Machine-learning estimates, not calculations

compound, functional, remark, work of separation [J m-2]
PaAs2 (001)/TaB2 (10-11) stack, ML-estimated r2SCAN+rVV10, -, 1.57
Cmcm CaTi2O4(001) on Im-3m W(110), ML-estimated r2SCAN+rVV10, -, 2.29
Sb (0001)/BaO-terminated cubic perovskite-structured BaTiO3 (001), ML-estimated r2SCAN+rVV10, this method failed a lab check: a work of adhesion's change between two substrates, 0.38
CoAl (110)/spinel-structured ZnGa2O4 (001), ML-estimated r2SCAN+rVV10, this method failed a lab check: a work of adhesion's change between two substrates, 1.35
PbSb2O6 (10-12)/SrO (100) stack, ML-estimated r2SCAN+rVV10, -, 1.13
VN (100)/Pt2Si (100) stack, ML-estimated r2SCAN+rVV10, -, 1.82
SrNbO3 (010)/CsBr (100) stack, ML-estimated r2SCAN+rVV10, this method failed a lab check: work of separation, 0.52
PtSn (10-10)/Ba3SnO (100) stack, ML-estimated r2SCAN+rVV10, -, 1.77